Machine-learning estimates, not calculations

According to estimated HSE06, an interstitial Mn atom paired with C at a site normally held by Ga at nearest-neighbour distance in wurtzite GaN (P63mc) has a binding energy of the pair in charge state 0 of 2.05 eV. According to estimated r2SCAN, vacancy-mediated indium diffusion in SiC (F-43m) (3C, on Si's site, paired with a vacancy of Si, charge 0) has a migration enthalpy of 5.98 eV. At the ML-predicted HSE06 level, one Cl atom in an interstitial position as a nearest neighbour of an extra Co atom between lattice sites in diamond cubic Si (Fd-3m) shows a binding energy (positive if they attract) (Cl_i(+1) + Co_i(+1) → Cl_i–Co_i(+2)) of 0.01 eV. At the ML-estimated HSE06 level, O occupying one Zr site adjacent to Cd occupying one Zr site in HfZrO4 (Pc) (an ordered alloy) shows a fixed-charge binding energy (q = -6) of -0.47 eV. According to surrogate HSE06, carbon on the aluminum site paired with a Mn_i interstitial in α-Al2O3 has a binding energy of the complex formed via C_Al(-1) + Mn_i(+1) → C_Al–Mn_i(0) of 3.92 eV. At the ML-predicted HSE06 level, a nearest-neighbor pair of a vacancy on the yttrium site and scandium substituting for yttrium in bixbyite Y2O3 shows a stabilization energy of the pair in Sc_Y(0) + v_Y(0) → Sc_Y–v_Y(0) of 0.36 eV. According to estimated HSE06, the Ga-on-Mo substitution immediately neighbouring one Ga atom in place of a host Mo atom in bulk 2H-MoS2 has a binding energy, neutral complex from neutral partners of 0.62 eV. According to estimated HSE06, substitutional W on the In site and the Y-on-Zn substitution on neighbouring sites in crystalline InGaZnO4, with Ga and Zn ordered in rows has a fixed-charge binding energy (q = +4) of -0.66 eV. According to surrogate HSE06, a vacancy of Be next to interstitial Ni in wurtzite BeO has a fixed-charge binding energy for v_Be(-2) + Ni_i(+1) → v_Be–Ni_i(-1) of 2.93 eV. At the ML-estimated HSE06 level, cadmium replacing a hafnium atom paired with an extra, interstitial nitrogen atom in m-HfO2 (remark: shallow levels aren't counted) shows a (0/-1) level measured from the valence band maximum of 2.61 eV. According to ML-predicted HSE06, Ga occupying one Zn site and C at a site normally held by Zn on neighbouring sites in wurtzite ZnO has a pair binding energy for a Fermi level at mid-gap of -0.65 eV. At the ML-predicted r2SCAN level, interstitial Mo diffusion in AlAs (F-43m) (zinc-blende, charge +3) shows a migration barrier of 1.78 eV. According to surrogate HSE06, the nearest-neighbour configuration of one O atom in an interstitial position and one K atom in an interstitial position in zinc-blende ZnS (remark: shallow levels aren't counted) has a thermodynamic charge transition level (+1/-1) from the valence band of 1.49 eV. According to surrogate HSE06, a complex of Fe substituting for Si and one Sn atom in place of a host Si atom at nearest-neighbour separation in β-Si3N4 has a binding energy in the neutral charge state of 0.15 eV. According to surrogate HSE06, S occupying one P site paired with one Se atom in place of a host P atom at nearest-neighbour distance in zinc-blende GaP (F-43m) has a binding energy (positive if they attract) (S_P(+1) + Se_P(+1) + 2 e⁻ → S_P–Se_P(0)) of -0.23 eV. At the surrogate HSE06 level, the B_Sc-Cu_i pair in cubic Sc2O3 (Ia-3) shows a binding energy (positive if they attract) (B_Sc(-2) + Cu_i(-1) → B_Sc–Cu_i(-3)) of 1.66 eV. According to ML-HSE06, the C_In-Ga_P pair in zinc-blende InP has a binding energy for C_In(+1) + Ga_P(+2) → C_In–Ga_P(+3) of 1.26 eV. According to ML-estimated HSE06, the As_O-Cr_i complex in bixbyite In2O3 (Ia-3) has a complex binding energy with E_F at the host's own trapped hole's level of -3.01 eV. At the ML-estimated HSE06 level, the nearest-neighbour configuration of the Ni_Al substitutional defect and a single N vacancy in wurtzite AlN shows a binding energy (positive if they attract) (Ni_Al(-1) + v_N(-1) → Ni_Al–v_N(-2)) of 1.7 eV. According to estimated HSE, a vacant O site neighboring interstitial vanadium in sinoite (Si₂N₂O) (remark: shallow levels aren't counted) has an E_c − ε(+/2+) of 4.62 eV. At the ML-estimated HSE06 level, Fe replacing a Si atom next to substitutional Sr on the Si sublattice in α-quartz SiO2 shows a binding energy (positive if they attract) (Fermi level at mid-gap) of -0.58 eV. According to surrogate HSE06, the nearest-neighbour configuration of Ge occupying one Zr site and an extra N atom between lattice sites in monoclinic ZrO2 (P21/c) has an association energy for Ge_Zr(0) + N_i(-1) → Ge_Zr–N_i(-1) of 0.8 eV. According to estimated HSE06, the first-neighbour pair formed by an empty Si lattice site and the K interstitial in zinc-blende SiGe (an ordered alloy) has a neutral-state association energy of 1.59 eV. According to ML-predicted HSE06, Mo on Ga's site next to interstitial H in β-Ga2O3 has a binding energy (positive if they attract) (Mo_Ga(+1) + H_i(+1) → Mo_Ga–H_i(+2)) of -0.32 eV. According to ML-predicted r2SCAN, interstitial Mo in the +2 charge state in litharge-type SnO has a hopping barrier for long-range diffusion of 0.89 eV. At the surrogate HSE06 level, the Si_C-K_i pair in diamond (C) shows a defect-pair binding energy for Si_C(0) + K_i(+1) → Si_C–K_i(+1) of -0.19 eV. According to surrogate HSE06, B on Ge's site next to interstitial Na in germanium has a complex binding energy, B_Ge(-1) + Na_i(+1) → B_Ge–Na_i(0) of 0.26 eV. At the surrogate HSE06 level, Ge substituting for Zn paired with substitutional Sn on the Zn sublattice in zinc-blende ZnSe (remark: shallow levels aren't counted) shows a transition level above valence band (+4/+2) of 0.62 eV.